Surrogate-model predictions

surrogate r2SCAN+rVV10 run on I4₁/amd MoB(001)/P2/c ScNbO₄(110) interface (remark: this method failed a lab check: work of separation) finished: work of separation = 1.16 J/m²
surrogate r2SCAN+rVV10 run on P4/mmm Sr₂Nb₅O₉(001)/F-43m GaAs(110) interface (remark: this method failed a lab check: work of separation) finished: work of separation = 0.91 J/m²